- AlAu on amorphous HfO2 with 2 O/nm² between them: ML-r2SCAN (remark: a learned potential made the glass) unrelaxed interfacial separation energy per unit area 2.85 J m-2
- Lu1 O2 Rb1 (space group R-3m): ML-HSE06 predicted electronic band gap 5.03 eV
- C₄H₆AgN₃ (space group I-42d): ML-r2SCAN+rVV10 E_f 0.01 eV atom⁻¹
- Ca1 O4 Zn3 (space group P3m1), calcium–zinc anti-site defect pair, charge: 0: ML-r2SCAN site-exchange energy for two neighboring atoms -0.33 eV
- BiVO(PO4) (space group P-1): ML-HSE06 predicted electronic band gap 2.41 eV
- C21H12OS2 (space group P2/c), (010) surface, from the bulk band edges: ML-r2SCAN IP 4.73 eV
- Co3 Fe3 Hf1 Si1 (space group R-3m), (10-17) surface plane: ML-RPBE RPBE Ead(CH₃) 0.29 eV
- O4 Pd1 Y2 (space group Cmce): ML-r2SCAN modulus of elasticity in shear 53 GPa